Machine-learning estimates, not calculations

{"compound": "Cmcm CaTi2O4(021)/I4122 CdAs2(110) interface", "method": "ML-predicted r2SCAN+rVV10", "remark": "this method failed a lab check: work of separation", "interfacial work of separation [J m⁻²]": 1.9}
{"compound": "F-43m CdTe(110)/Pnma SrTa2O6(001) interface", "method": "ML-predicted r2SCAN+rVV10", "interfacial work of separation [J m⁻²]": 0.4}
{"compound": "Imma BaPbO3(121) on P63/mmc Al5C3N(0001)", "method": "ML-predicted r2SCAN+rVV10", "interfacial work of separation [J m⁻²]": 1.5}
{"compound": "Fm-3m Pd(100)/Pm-3m HfIr3(100) interface", "method": "ML-predicted r2SCAN+rVV10", "interfacial work of separation [J m⁻²]": 5.9}